# Approximate values from a learned model (not first-principles results)

We ran ML-r2SCAN on the potassium lithium silicide KLi3Si6 [Pnma] and found that its effective mass of a hole (m*h) is 0.4 m_e.
We ran ML-r2SCAN+U on Cs7Mo3O13 [P21/m] and found that its effective mass of a hole (m*h) is 21 m_e.
We ran ML-r2SCAN+rVV10 on LuI3 [R-3] and found that its effective mass of a hole (m*h) is 1.0 m_e.
We ran ML-r2SCAN+rVV10 on the potassium lithium bromide K2LiBr3 [Cmcm] and found that its effective mass of a hole (m*h) is 3.0 m_e.
We ran ML-r2SCAN+rVV10 on Ba3GaS4Br [Pnma] and found that its effective mass of a hole (m*h) is 1.7 m_e.
When C18H14Cl2CoN2 [P2/c] is calculated with ML-r2SCAN+rVV10, the effective mass of a hole (m*h) is 13 m_e.
When Ca9Nb3B2H2O19 [P21/m] is calculated with ML-r2SCAN, the effective mass of a hole (m*h) is 12 m_e.
We ran ML-r2SCAN+rVV10 on the terbium bismuth selenide TbBiSe3 [Pnma] and found that its effective mass of a hole (m*h) is 0.9 m_e.
We ran ML-r2SCAN+rVV10 on C3H9AsN6O4 [P-1] and found that its effective mass of a hole (m*h) is 11 m_e.
We ran ML-r2SCAN+rVV10 on Na2Ca(O2)2 [Immm] and found that its effective mass of a hole (m*h) is 3.0 m_e.
We ran ML-r2SCAN+U on Li5CuCo3Si3O12 [Pc] and found that its effective mass of a hole (m*h) is 19 m_e.
We ran ML-r2SCAN+U+rVV10 on Li3Tl3V4Pb3Cl24 [C2/m] and found that its effective mass of a hole (m*h) is 6 m_e.
When the lanthanum platinum oxide La6Pt5O15 [P1] is calculated with ML-r2SCAN, the effective mass of a hole (m*h) is 5 m_e.
We ran ML-r2SCAN+U on ZnV(AsO4)2 [P2_13] and found that its effective mass of a hole (m*h) is 18 m_e.
We ran ML-r2SCAN on KNaBe2Nb2O8 [P4/n] and found that its effective mass of a hole (m*h) is 5 m_e.
When the calcium manganese platinum oxide Ca2MnPtO6 [C2/m] is calculated with ML-r2SCAN+U, the effective mass of a hole (m*h) is 2.6 m_e.